# Surrogate-model predictions (not simulated directly)

At the ML-DFT (r2SCAN) level, Ba₂ZnGe₃ (Fmmm, no. 69) shows a fraction of daylight transmitted by a 10-nm-thick film of 32.7 %.

According to ML-r2SCAN+SOC, Ba₇Br₂F₁₂ (P6̄, no. 174) has a spin-orbit-induced spin splitting in the conduction band of 0.0 meV.

According to ML-hybrid DFT (HSE06), Lu₂O₂Te (I4/mmm, no. 139) has a predicted band-gap energy (incl. SOC) of 1.30 eV.

At the ML-r2SCAN shifted to the HSE06 gap level, Li₂Be₃Zn₃Sn₆As₁₃P (I4̄, no. 82) shows a RI at 589 nm (polarization ⊥ c) of 4.06.